Estimates, from a fitted model

Columns: ML-estimated linear thermal expansion coefficient [10⁻⁶/K]; ML-estimated θ_D [K]; ML-estimated formation enthalpy [eV atom⁻¹]; ML-estimated bulk modulus K [GPa]
GaSiSe: 8.6 265 -0.59 38
ZnAl2 (P6/mmm): 20.5 377 -0.04 76
Zr3SiO8: 6.5 534 -3.63 220
O0.7Ni0.3: 10.0 486 -0.70 100
Pt0.1Ir0.9 (Fm-3m): 6.7 366 0.02 340
Sm0.8Y1.2O3: 8.9 441 -3.88 150
GdLuO3: 8.9 394 -3.84 150
Al0.85Zn0.15: 20.7 411 -0.03 76
Zn0.6Cu1.4: 19.0 347 -0.08 120
TiMn2N12: 15.4 343 0.27 37
Sc2Ge2Se7: 10.6 221 -1.01 36
YbGaSi: 14.0 284 -0.60 72
Ce2Pd3Sn5: 14.6 222 -0.78 90
Ba3BN3: 15.4 212 -0.99 50
Mn3Sb2O6 (Pnnm): 9.2 316 -1.78 67
Mn2AuC: 11.4 296 -0.11 140